Estimated by a model fitted to DFT

[ML-predicted r2SCAN+rVV10] cubic lanthanum antimonide (100)/cubic magnesium sulfide (100) (remark: this method failed a lab check: work of separation): work per unit area to separate the interface into two free surfaces = 0.4 J m-2
[ML-predicted r2SCAN+rVV10] Pm-3m TmMg(100) on P63/mmc Lu(0001): work per unit area to separate the interface into two free surfaces = 2.4 J m-2
[ML-predicted r2SCAN+rVV10] tetragonal dihafnium silicide (001)/hexagonal hafnium diboride (10-11): work per unit area to separate the interface into two free surfaces = 4.6 J m-2
[ML-predicted r2SCAN+rVV10] tetragonal tristrontium silicate (100)/monoclinic Ag2ZnSiO4 (010): work per unit area to separate the interface into two free surfaces = 1.2 J m-2